Estimates, from a fitted model

# ML-estimated bandgap [electronvolts]; ML-estimated modulus of rigidity [GPa]; ML-estimated volume per atom [Å³]; ML-estimated linear thermal expansion coefficient [10⁻⁶ K⁻¹]; ML-estimated modulus of compression [GPa]
Li4SeO5 | 4.7 42.2 9.63 22.2 68
CsTb0.08Y0.92ZnSe3 | 2.5 16.2 29.8 20.2 27
AlN0.7P0.3 | 2.8 92 12.81 4.2 150
Pb0.9Ni0.1I2 | 2.2 7.0 40.3 29.0 16
Cd0.96Zn0.04Te | 1.5 14.5 33.0 5.3 41
tetragonal MoK3BrO4 (P4/nmm, tetragonal) | 4.4 12.1 21.3 30.7 24
Lu0.3Ho0.7VO4 | 3.7 54 13.16 4.7 140
PrHoS2.8O0.2 | 2.3 37.7 22.4 11.5 80
Hg3AsSe0.04S3.96Cl | 2.4 15.0 24.0 19.0 33
BiLiSe2 | 0.21 21.0 24.1 21.8 40
CaTiAs2O8 | 3.2 46.6 12.81 7.8 74
In0.2Ga0.89As0.8P0.11 | 1.3 40.4 23.3 6.9 71
B1.96Al0.04S3 | 2.9 13.2 19.71 17.1 19
LiCs2CoCl6 | 3.0 8.7 26.7 33.0 19
MnSr2TeO6 | 2.9 60 12.98 10.1 140
In0.91Ni0.09TaO4 | 4.6 79 11.87 4.8 200
Cu6AsS5Br | 1.5 26.7 17.98 13.8 67
Nb11Cu5O30 | 1.8 49.2 11.75 6.5 130
ScNb(MgO3)2 | 4.4 84 10.91 8.6 160
Bi4Ba3O9 | 2.6 24.4 18.52 14.2 41
Cd2.82Hg0.18Sb2 | 0.31 13.3 28.1 18.6 45
cubic Cd0.68Zn0.32O (Fm-3m, cubic) | 2.7 54 12.03 14.2 160
AlTl3Se3 | 1.4 9.2 29.1 17.7 19
Cu6GeWSe8 | 1.2 22.4 21.5 10.3 55